Task: estimate the ML-r2SCAN+rVV10 result for C$_{16}$H$_{13}$N$_3$ [P$\bar{1}$, no. 2].
Answer: CBM effective mass 5.8 mₑ

Q: What does ML-r2SCAN+rVV10 give for Sr$_3$SnCl$_8$ [C222, no. 21]?
A: The CBM effective mass is 1.33 mₑ.